Estimated by a model fitted to DFT

Q: What does estimated DFT-HSE06 give for the N_i-O_Si complex in diamond cubic Si?
A: The binding energy (positive if they attract) (O_Si(+1) + N_i(0) → O_Si–N_i(+1)) is 2.46 eV.